Surrogate-model predictions for real and hypothetical materials (not calculations)

[ML-DFT-r2SCAN] orthorhombic N2 O3 Si2 Ti1(130) slab (space group Cmcm), from the bulk band edges: IP = 6.47 eV
[ML-DFT-HSE06] monoclinic Cu1 I4 Rb2(102) slab (space group P2_1/m), from the bulk band edges: IP = 5.84 eV
[ML-DFT-HSE06] monoclinic Cl1 O3 Rb1 Se1(001) slab (space group P2_1/c), from the bulk band edges: IP = 8.36 eV
[ML-DFT-HSE06] orthorhombic As3 Sb1 Se6 Sn2 Te2(101) slab (space group Pnnm), from the bulk band edges: IP = 5.10 eV
[ML-DFT-r2SCAN] HIO3 (space group Pna21), (010) surface, from the bulk band edges: IP = 7.91 eV
[ML-r²SCAN+rVV10] monoclinic ordered BeHgTe1.5Se0.5(30-1) slab (space group C2), from the bulk band edges: IP = 5.35 eV
[ML-DFT-r2SCAN] orthorhombic Li1 Se2 Y1(101) slab (space group P2_12_12_1), from the bulk band edges: IP = 5.56 eV
[ML-DFT-HSE06] orthorhombic As1 Bi1 Ca2 O6(010) slab (space group Cmc2_1), from the bulk band edges: IP = 7.55 eV
[ML-DFT-r2SCAN] Al2(B3O7)(OH) (space group Pnma), (101) surface, from the bulk band edges: IP = 8.53 eV
[ML-DFT-HSE06] orthorhombic S3 Sn1 Sr1(011) slab (space group Pnma), from the bulk band edges: IP = 6.22 eV
[ML-DFT-HSE06] triclinic Sn2H3CPO3F2(01-1) slab (space group P-1), from the bulk band edges: IP = 6.33 eV
[ML-DFT-r2SCAN] Ba2ScTaO6 (space group Fm-3m), (111) surface, from the bulk band edges: IP = 3.40 eV